Surrogate-model predictions

ML-r2SCAN+U predicts that Ni2InAlO5 in Cmcm has a formation energy of -2.0 eV atom⁻¹. ML-r2SCAN+rVV10 predicts that a (010)-oriented ZnAlAsTe surface in Pca21 has an E_vac − E_VBM of 5.3 eV. ML-r2SCAN with HSE06 band edges gives the interface between Fe and β-Ga2O3(100) (remark: this method failed a lab check) a barrier height ΦBn of 0.3 eV. ML-r2SCAN+rVV10 gives the (11-1) surface of CsSe4 in P21/c a surface formation energy of 0.2 J/m2. ML-r2SCAN+U gives Ni2MnGeO6 in Pna21 an electron effective mass m* of 3 mₑ. ML-r2SCAN+rVV10 gives Al8O7Cl8 in Pmm2 a K0 of 50 GPa. ML-hybrid DFT (HSE06) gives an As-for-O substitution in Te2O3F2 in P-1 (remark: further charges may be stable) a (+/0) level relative to the valence band maximum of 2.4 eV. ML-DFT (r2SCAN) gives a (0001)-oriented Al2S3 surface in R-3 a surface formation energy of 0.3 J/m2. ML-r2SCAN+rVV10 gives SiBCaON glass (27.4 at.% Si, 7.9 at.% B, 2.2 at.% Ca, 50 at.% O and 12.5 at.% N) (remark: a learned potential made the glass) a ΔE_form of -2.5 eV atom⁻¹. ML-hybrid DFT (HSE06) predicts that Ti3SAg4Cl3 in P3 has an estimated band gap of 0.0 eV. ML-DFT (r2SCAN) predicts that CaSc2TiO6 in R3 has an ion-clamped dielectric constant of 4.5. ML-r2SCAN+rVV10 predicts that a cubic MnO(100)/cubic Si(111) stack (remark: this method failed a lab check) has a work of separation of 1.6 J/m2. ML-vdW-DF-cx gives Cr2TeSe2 in Immm an estimated band gap of 0.0 eV. ML-r2SCAN+rVV10 gives a (100)-oriented Ca16GaBi7O32 surface in C2 a surface formation energy of 0.9 J/m2. ML-r2SCAN+rVV10 with HSE06 band edges predicts that the orthorhombic PtF4(100)/trigonal Pd3P2S8(0001) interface has an Ev(PtF4) - Ev(Pd3P2S8) of -1.4 eV. ML-r2SCAN+D3 gives Bi–Sb–Te glass (5 at.% Bi, 20 at.% Sb and 75 at.% Te) (remark: a learned potential made the glass) an estimated E_gap (excl. tail states) of 0.9 eV. ML-DFT (r2SCAN) gives Hf2MgAl7 in P-4m2 a formation energy of -0.3 eV atom⁻¹. ML-DFT (r2SCAN) predicts that amorphous Sb88Al7Na5 oxide (remark: a learned potential made the glass) has a static dielectric constant ε0 of 14. ML-r2SCAN with HSE06's shift predicts that tellurium tantalum oxide glass (Ta/(Te+Ta) = 0.36) (remark: a learned potential made the glass; this method failed a lab check) has an estimated Tauc-plot optical bandgap of 3.8 eV. ML-r2SCAN+U+rVV10 gives BaC4O4·4H2O in C2/c a G-modulus of 14 GPa. ML-DFT (r2SCAN) predicts that Ca3Bi on amorphous Al2O3 (remark: a learned potential made the glass; this method failed a lab check) has a gate electrode EWF of 3.2 eV. ML-DFT (r2SCAN) predicts that Y8Nb6AlGa3Si2 in I-4 has a formation energy of -0.4 eV atom⁻¹. an ML model of the study of adsorption in HSE06+D4 (starting from r2SCAN's structures) predicts that the (0001) surface of MgC3 in R-3m has a HSE06+D4 adsorption energy of chlorine of -1.2 eV. an ML model of a dielectric-dependent hybrid + SOC predicts that a β-AlIn0.25Ga0.75O3/β-AlGaO3 heterostructure on β-Al0.75In0.5Ga0.75O3(−201) (remark: this method failed a lab check) has an Ev(β-AlIn0.25Ga0.75O3) - Ev(β-AlGaO3) of 0.1 eV. ML-r2SCAN+rVV10 with HSE06 band edges gives a Bi vacancy in Ca6Bi3As in Pm (Δμ at the growth limit of lowest defect ΔHf) (remark: further charges may be stable) a defect formation energy at mid-gap of 1.5 eV. ML-DFT (r2SCAN) predicts that BaLaPdSi3 in P-3m1 has a plasma energy of 2.4 eV. ML-r2SCAN+rVV10, from the Fermi surface predicts that BaAg6Ge2 in P-3m1 has a mean plasma frequency of 4.4 eV. ML-r2SCAN+rVV10 with HSE06 band edges gives orthorhombic Ag3AsS4(110) contacted by face-centered cubic Ag(111) (remark: this method failed a lab check) a barrier height ΦBn of 0.4 eV. ML-DFT (r2SCAN) gives Ni alloyed with Ru (T = 900 K) a GB segregation free energy of -0.2 eV. ML-hybrid DFT (HSE06) predicts that a La-for-Hg substitution in Cu2HgSiTe4 in I-42m (remark: further charges may be stable) has a (+/0) level relative to the valence band maximum of 0.8 eV. ML-DFT (r2SCAN) predicts that PdInSb in P42/mmc has a plasma energy of 5.5 eV. an ML model of a dielectric-dependent hybrid + SOC gives CaSnO3/BiScO3 on SrSnO3(001) (remark: this method failed a lab check) an Ev(CaSnO3) - Ev(BiScO3) of -1.5 eV.